Surrogate-model predictions

[estimated HSE06] β-Si3N4, phosphorus atom occupying a silicon site beside an indium atom occupying a silicon site (remark: shallow levels aren't counted): transition level above valence band (0/-2) = 4.48 eV
[ML-predicted HSE06] β-Ga2O3, C_O-N_O pair (remark: shallow levels aren't counted): +5/+4 level, VBM-referenced = 0.65 eV
[estimated HSE06] zinc-blende GaAs (F-43m), Ba on the Ga site next to a Ga vacancy (remark: shallow levels aren't counted): transition level for 0/-1 relative to the VBM = 0.51 eV
[surrogate HSE06] Hf0.5Zr0.5O2 in hafnia's polar orthorhombic form, with Hf and Zr in alternate (001) planes, Ta in place of one Hf atom paired with W in place of one Hf atom (remark: shallow levels aren't counted): thermodynamic 0/-1 level above the valence band = 4.63 eV
[ML-HSE06] wurtzite AlN, complex of a single Al vacancy and a vacancy left by a missing Al atom at nearest-neighbour separation (remark: shallow levels aren't counted): ε(-1/-2) above the valence band maximum = 2.28 eV
[estimated HSE06] rutile (TiO2), interstitial Cu next to interstitial N (remark: shallow levels aren't counted): ε(+5/+4) − E_V = 0.63 eV
[ML-estimated HSE06] silicon, Au on the Si site next to Pt on the Si site (remark: shallow levels aren't counted): transition level above valence band (+1/0) = 0.31 eV
[surrogate HSE06] zircon (ZrSiO4), Al_Si-Sc_Si complex (remark: shallow levels aren't counted): 0/-1 level relative to the VBM = 0.89 eV
[ML-HSE06] cubic diamond (C), B at a site normally held by C adjacent to one Zn atom in place of a host C atom (remark: shallow levels aren't counted): E(-1/-2) − E_VBM = 3.89 eV
[ML-predicted HSE06] α-quartz SiO2, complex of Te replacing an O atom and Zr on the Si site (remark: shallow levels aren't counted): thermodynamic +4/+3 level above the valence band = 0.06 eV
[ML-estimated HSE06] tetragonal SrTiO3 (I4/mcm), nearest-neighbour pair of one P atom in place of a host Sr atom and K at an interstitial site (remark: shallow levels aren't counted): ε(+2/+1) referenced to the valence band edge = 3 eV
[ML-predicted HSE06] wurtzite GaN, first-neighbour pair formed by Ge substituting for Ga and the Cr interstitial (remark: shallow levels aren't counted): transition level above valence band (+4/+3) = 0.09 eV
[ML-predicted HSE06] rhombohedral LaAlO3, complex of As on the Al sublattice and substitutional Ag on the La site at nearest-neighbour separation (remark: shallow levels aren't counted): location of ε(0/-2) above the valence band edge = 3.66 eV
[ML-HSE06] zinc-blende InP (F-43m), Ga_P-Cl_i pair (remark: shallow levels aren't counted): position of the +2/+1 level above the VBM = 0.18 eV
[ML-estimated HSE06] 2H-MoS2, Fe_i interstitial beside Re replacing a Mo atom (remark: shallow levels aren't counted): E(+1/0) − E_VBM = 1.33 eV
[ML-predicted HSE06] bixbyite In2O3, Mo_In-Li_i pair (remark: shallow levels aren't counted): +3/+2 ionization level above the VBM = 1.99 eV
[estimated HSE06] hexagonal La2O3 (P-3m1), S occupying one O site in the first coordination shell of the W-on-La substitution (remark: shallow levels aren't counted): (0/-1) level measured from the valence band maximum = 4.34 eV
[estimated HSE06] alpha-Al2O3, one Li atom in an interstitial position directly beside one C atom in an interstitial position (remark: shallow levels aren't counted): transition level above valence band (0/-1) = 4.92 eV
[ML-predicted HSE06] polar orthorhombic HfO2, Ag_Hf substitutional defect with the Al_Hf substitutional defect as its nearest neighbour (remark: shallow levels aren't counted): transition level above valence band (-3/-4) = 2.19 eV
[surrogate HSE06] HfSiO4 (I41/amd), nearest-neighbour configuration of C at an interstitial site and one Ni atom in an interstitial position (remark: shallow levels aren't counted): ε(+1/0) − E_V = 3.51 eV
[surrogate HSE06] monoclinic ZrO2, nearest-neighbor pair of a K interstitial and substitutional Mn on the Zr sublattice (remark: shallow levels aren't counted): +3/+2 ionization level above the VBM = 0.38 eV
[ML-predicted HSE06] β-SiC, C on Si's site next to interstitial Ni (remark: shallow levels aren't counted): position of the +1/0 level above the VBM = 1.13 eV
[ML-estimated HSE06] SiGe, ordered as zinc blende (the real alloy is random), In atom occupying a Si site paired with a missing Si atom (remark: shallow levels aren't counted): +1/0 charge-state transition energy above the VBM = 0.09 eV
[ML-HSE06] wurtzite ZnO, complex of Cu replacing a Zn atom and substitutional Hf on the Zn sublattice (remark: shallow levels aren't counted): energy of the +2/+1 transition above the valence band top = 1.87 eV
[ML-estimated HSE06] rock-salt MgO, complex of beryllium on the magnesium site and a magnesium interstitial (remark: shallow levels aren't counted): +1/0 level, VBM-referenced = 5.56 eV
[ML-predicted HSE06] zinc-blende AlAs (F-43m), Sc on the Al sublattice directly beside a single Al vacancy (remark: shallow levels aren't counted): energy of the -2/-3 transition above the valence band top = 1.4 eV
[surrogate HSE06] wurtzite BeO, complex of zinc substituting for beryllium and an extra, interstitial copper atom (remark: shallow levels aren't counted): energy of the +3/+2 transition above the valence band top = 0.04 eV
[ML-HSE06] InGaZnO4 (P2/m), single Ba atom replacing Ga directly beside a single Sr atom replacing In, an ordered alloy (remark: shallow levels aren't counted): -1/-2 charge-state transition energy above the VBM = 1.51 eV
[ML-predicted HSE06] rutile GeO2 (P42/mnm), In occupying one Ge site paired with one F atom in an interstitial position at nearest-neighbour distance (remark: shallow levels aren't counted): (+1/0) level measured from the valence band maximum = 0.14 eV
[surrogate HSE06] zinc-blende CdTe, Ag replacing a Cd atom paired with an O interstitial (remark: shallow levels aren't counted): transition level above valence band (0/-1) = 0.38 eV
[ML-HSE06] sphalerite ZnTe, nearest-neighbor pair of a copper atom at an interstitial site and a Zn_Te substitution (remark: shallow levels aren't counted): E(+2/+1) − E_VBM = 1.41 eV
[ML-predicted HSE06] zinc-blende ZnSe, S_Se-Si_Se complex (remark: shallow levels aren't counted): thermodynamic -1/-2 level above the valence band = 1.49 eV